Formula & Space group & Functional & Conduction-band spin-splitting constant α [eV Å] \\
\hline
BiScCl6 & R3 & ML-r²SCAN+SOC & 0.570 \\
Ra3Al2As4 & Pnnm & ML-r²SCAN+SOC & 0.000 \\